Machine-learning estimates, not calculations

- Al(100) with a ThRh₃(100) overlayer: ML-estimated r²SCAN+rVV10 work of separation (WoS) 6.45 J/m²
- SrCN₂(11-20) with a Pt₃Ge₂(100) overlayer: ML-estimated r²SCAN+rVV10 (remark: this method failed a lab check: work of separation) work of separation (WoS) 1.08 J/m²
- Im-3m Na(110) on C2/c SrAl4O7(100): ML-estimated r²SCAN+rVV10 (remark: this method failed a lab check: work of separation) work of separation (WoS) 0.67 J/m²
- Pt(111) with a Mo₃Te₄(10-11) overlayer: ML-estimated r²SCAN+rVV10 work of separation (WoS) 1.82 J/m²